Rough figures, taken from calculations and perturbed at random

At the approximate HSE06 level, the N_O-N_O pair in monoclinic HfO2 shows a defect-pair binding energy for N_O(0) + N_O(+2) → N_O–N_O(+2) of 3.3 eV.